Predictions of a model fitted to DFT (not first-principles results):

Calculations on monolayer MoSSe (Se side down) on Cd(0001) with ML-r2SCAN+rVV10 yield a work per unit area to rigidly separate the interface of 0.46 J/m².
Calculations on ZnV$_{2}$O$_{6}$(10$\bar{1}$) deposited on AlAs(100) with ML-r2SCAN+rVV10 (remark: this method failed a lab check) yield a work of separation of 1.25 J/m².
Calculations on the crystalline Zr$_{3}$Hf/a-Al$_{2}$O$_{3}$ interface, with 4.5 O/nm² at the interface with ML-r2SCAN (remark: a learned potential made the glass; this method failed a lab check) yield a gate electrode EWF of 3.58 eV.
With ML-B3LYP, we obtain for tetragonal ordered Mg$_{0.5}$Cd$_{0.5}$S (P$\bar{4}$m2) a low-frequency dielectric constant of 7.4.
With ML-r2SCAN, we obtain for SrMo2O5 (R-3m) a G of 60 GPa.
With ML-HSE06 + SOC, we obtain for the InP–Mg$_{0.75}$Hg$_{0.25}$S heterointerface, (001) orientation, at the in-plane lattice constant of InP (remark: this method failed a lab check) a valence band lineup (InP measured from Hg$_{0.25}$Mg$_{0.75}$S) of 1.09 eV.
With ML-r2SCAN, we obtain for rhombohedral Zr$_{2}$V$_{12}$NiGe$_{3}$S$_{28}$ (R3) a m$_{e}$* of 4.2 m0.
With ML-r2SCAN+rVV10, we obtain for Ce(001) on YAlO3(100) (orthorhombic perovskite structure) (remark: this method failed a lab check) a work of separation of 1.71 J/m².